Neural-network predictions for possibly hypothetical materials

ScB<sub>2</sub>/In<sub>2</sub>AsP (110) stack
functional: ML-r²SCAN with HSE06 band edges
remark: this method failed a lab check
Schottky barrier Φ<sub>n</sub>: -0.09 eV

MoIr3 on Ge(001)
functional: ML-r²SCAN with HSE06 band edges
remark: this method failed a lab check
Schottky barrier Φ<sub>n</sub>: 0.58 eV